Estimated by a model fitted to DFT

Q: What does estimated r2SCAN+rVV10 give for Cmc21 Ge2ON2(110) on I41/a CaWO4(001)?
A: The work of separation W_sep is 1.53 J/m2.

Q: What does estimated r2SCAN+rVV10 give for Fd-3m ZrMo2(110) on I4/mcm W2B(101)?
A: The work of separation W_sep is 6.36 J/m2.

Q: What does estimated r2SCAN+rVV10 give for an orthorhombic Ru5Si3(110)/hexagonal Be(0001) stack?
A: The work of separation W_sep is 4.24 J/m2.

Q: What does estimated r2SCAN+rVV10 give for a cubic Bi2Sn2O7(110)/cubic PbS(110) stack?
A: The work of separation W_sep is 0.46 J/m2.

Task: estimate the estimated r2SCAN+rVV10 result for a cubic ScPd3(111)/trigonal SiO2(10-10) stack (remark: this method failed a lab check: work of separation).
Answer: work of separation W_sep 2.88 J/m2

Q: What does estimated r2SCAN+rVV10 give for Zr(0001) on Bi2O3(010) (bismite structure) (remark: this method failed a lab check: a work of adhesion's change between two substrates)?
A: The work of separation W_sep is 3.55 J/m2.

Task: estimate the estimated r2SCAN+rVV10 result for a cubic BaMoO3(100)/γ-Ni(100) stack.
Answer: work of separation W_sep 2.57 J/m2

Task: estimate the estimated r2SCAN+rVV10 result for a hexagonal Ti(10-10)/cubic Laves phase NdMg2(110) stack.
Answer: work of separation W_sep 2.76 J/m2